Surrogate-model predictions

When In hopping between interstitial positions in monoclinic hafnium oxide in P21/c, #14 (+3 charge state) is calculated with ML-estimated HSE06, the migration barrier is 2.39 eV. We ran surrogate HSE06 on Cr hopping between interstitial positions in corundum alumina in R-3c, #167 (+2 charge state) and found that its migration barrier is 3.72 eV. We ran estimated HSE06 on a Te_Si-Cr_i pair in Si (silicon) and found that its binding energy Eb for (Te_Si–Cr_i)⁺² from Te_Si⁺¹ + Cr_i⁺¹ (isolated defects minus complex) is 0.17 eV. We ran estimated HSE06 on a F_Si-O_C pair in 4H-silicon carbide (remark: shallow levels aren't counted) and found that its (-1/0) level relative to the valence band maximum is 2.2 eV.